Estimated by a model fitted to DFT

{"formula": "alpha-quartz SiO2", "sg": "P3221", "case": "nearest-neighbor pair of a K atom at an interstitial site and Be on the Si site", "xc": "estimated HSE06", "remark": "shallow levels aren't counted", "position of the 0/-1 level above the VBM [eV]": 2.08}
{"formula": "3C-SiC", "case": "As on the C site paired with a C vacancy with charge +2", "xc": "ML-HSE06", "kinetic barrier to long-range diffusion [eV]": 6.17}
{"formula": "polar orthorhombic HfO2", "case": "1NN complex of Se at a site normally held by O with one W atom in place of a host Hf atom", "xc": "ML-predicted HSE06", "remark": "shallow levels aren't counted", "location of ε(+1/0) above the valence band edge [eV]": 3.46}
{"formula": "Ge", "case": "Ru on the Ge site paired with a Ge vacancy with charge +1, diamond-cubic", "xc": "ML-predicted r2SCAN", "migration barrier [eV]": 1.34}
{"formula": "wurtzite AlN", "case": "Sr_Al-Zn_Al pair", "xc": "ML-HSE06", "complex binding energy, Sr_Al(-1) + Zn_Al(-1) → Sr_Al–Zn_Al(-2) [eV]": -0.46}
{"formula": "zinc-blende GaAs", "case": "single Ta atom replacing Ga adjacent to the B-on-Ga substitution", "xc": "ML-estimated HSE06", "pair binding energy for a Fermi level at the valence band's top [eV]": -0.04}
{"formula": "La2O3", "sg": "P-3m1", "case": "Ni hopping via vacancies, hexagonal, on La's site, paired with a vacancy of La, charge -2", "xc": "ML-estimated HSE06", "migration barrier [eV]": 1.85}
{"formula": "cubic In2O3", "case": "Ca substituting for In adjacent to interstitial O", "xc": "ML-estimated HSE06", "remark": "shallow levels aren't counted", "thermodynamic charge transition level (+1/0) from the valence band [eV]": 1.24}
{"formula": "InGaZnO4", "sg": "P2/m", "case": "Mg at a Ga site paired with an Y atom occupying a Ga site, an ordered alloy", "xc": "surrogate HSE06", "complex binding energy for total charge +1 [eV]": 0.26}
{"formula": "Y3Al5O12", "sg": "Ia-3d", "case": "Cr migration by the interstitial mechanism, garnet, charge 0", "xc": "ML-estimated HSE06", "migration enthalpy [eV]": 0.66}
{"formula": "α-Al2O3", "case": "Hf on Al's site next to W on Al's site", "xc": "surrogate HSE06", "energy released by the reaction Hf_Al(+1) + W_Al(+3) → Hf_Al–W_Al(+4) [eV]": -1.25}
{"formula": "LiTaO3", "sg": "R3c", "case": "migration of interstitial Ru, rhombohedral, charge +3", "xc": "ML-HSE06", "long-range migration barrier [eV]": 2.52}
{"formula": "wurtzite GaN", "sg": "P63mc", "case": "C on Ga's site next to Zr on Ga's site", "xc": "ML-predicted HSE06", "remark": "shallow levels aren't counted", "position of the +2/+1 level above the VBM [eV]": 2.67}
{"formula": "molybdenite (MoS2)", "sg": "P63/mmc", "case": "Ti_Mo-Cu_i pair", "xc": "ML-estimated HSE06", "neutral complex dissociation energy [eV]": 1.71}
{"formula": "GeO2", "case": "Se on the O site paired with a O vacancy carrying total charge +2, α-quartz", "xc": "surrogate r2SCAN", "energy barrier for diffusion (excluding formation) [eV]": 2.97}
{"formula": "monoclinic ZrO2", "case": "Y_Zr-Cl_i pair", "xc": "surrogate HSE06", "remark": "shallow levels aren't counted", "transition level above valence band (+1/0) [eV]": 0.77}
{"formula": "HfZrO4", "sg": "Pc", "case": "B_Zr-F_O complex, an ordered alloy", "xc": "ML-HSE06", "remark": "shallow levels aren't counted", "0/-2 ionization level above the VBM [eV]": 5.13}
{"formula": "diamond cubic Si", "case": "single Pt atom replacing Si in the first coordination shell of the Cl interstitial", "xc": "surrogate HSE06", "pair binding energy (Pt_Si(0) + Cl_i(+1) → Pt_Si–Cl_i(+1)) [eV]": 0.96}
{"formula": "periclase (MgO)", "case": "complex of a Na_Mg substitution and a K_i interstitial", "xc": "ML-estimated HSE06", "remark": "shallow levels aren't counted", "location of ε(+1/0) above the valence band edge [eV]": 0}
{"formula": "tetragonal SrTiO3", "sg": "I4/mcm", "case": "Zr on the Ti site beside Ge in place of one Sr atom", "xc": "ML-HSE06", "equilibrium binding energy at mid-gap [eV]": 0.05}
{"formula": "BN", "case": "Be(B) diffusing via V(B) in charge state -4, zinc-blende", "xc": "surrogate HSE06", "kinetic barrier to long-range diffusion [eV]": 2.95}
{"formula": "β-Si3N4", "case": "C at a site normally held by Si as a nearest neighbour of Li at an interstitial site", "xc": "estimated HSE06", "remark": "shallow levels aren't counted", "energy of the -1/-3 transition above the valence band top [eV]": 4.8}
{"formula": "beta-Ga2O3", "sg": "C2/m", "case": "Cu_i interstitial paired with interstitial fluorine", "xc": "ML-estimated HSE06", "fixed-charge binding energy (q = +1) [eV]": 1.14}
{"formula": "cubic Y2O3", "case": "Zn on the Y site paired with an O interstitial", "xc": "ML-estimated HSE06", "fixed-charge binding energy for Zn_Y(+1) + O_i(0) → Zn_Y–O_i(+1) [eV]": 1.25}